Estimates, from a fitted model

compound | ML-estimated bulk modulus [GPa]
Co$_3$Si$_5$Sm$_2$ (Ibam): 140
Ca$_6$Fe$_5$O$_{15}$: 150
MgTi$_2$C: 110
Ru$_2$C: 310
GaCsSi2O6: 50
AlH$_2$: 22
Fe$_5$Cu$_{24}$Ge$_4$: 140
In5TaLa: 71